Estimates from a network trained on simulations for materials that may not exist (not calculations).

AgCuLa2 in Amm2, orthorhombic, neutral V_Cu defect, Cu-rich growth conditions by ML-r²SCAN => formation energy E_f 0.55 eV
In2CdO4 in P21/m, monoclinic, neutral V_In defect, In-rich growth conditions by ML-r²SCAN => formation energy E_f 8.16 eV
BaO in Fm-3m, cubic, neutral V_Ba defect, Ba-rich growth conditions by ML-r²SCAN => formation energy E_f 6.93 eV
VRb3OF5 in I4mm, tetragonal, neutral v_F defect, F-rich growth conditions by ML-r2SCAN+U => formation energy E_f 4.98 eV
STe2 in P63/mmc, hexagonal, neutral V_Te defect, Te-rich growth conditions by ML-r2SCAN+rVV10 => formation energy E_f 0.48 eV
TiMg2GeO6 in R-3, rhombohedral, neutral V_O defect, O-rich growth conditions by ML-r²SCAN => formation energy E_f 5.29 eV
Mo2ZnO4 in Ima2, orthorhombic, neutral V_O defect, O-rich growth conditions by ML-r²SCAN => formation energy E_f 4.57 eV
Tl3OCl in P63/mmc, neutral Tl vacancy, Tl-rich by ML-r²SCAN => formation energy E_f 1.62 eV
TcMoSc5C7 in Amm2, orthorhombic, neutral V_Sc defect, Sc-rich growth conditions by ML-r²SCAN => formation energy E_f 4.41 eV
ULu2O6 in C2/c, monoclinic, neutral V_O defect, O-rich growth conditions by ML-r²SCAN => formation energy E_f 3.77 eV
Al3Y5Se12 in Ia-3d, cubic, neutral V_Se defect, Se-rich growth conditions by ML-r2SCAN+rVV10 => formation energy E_f 3.49 eV
Cu2MgSnTe4 in I-42m, neutral Te vacancy, Te-rich by ML-r²SCAN => formation energy E_f 1.89 eV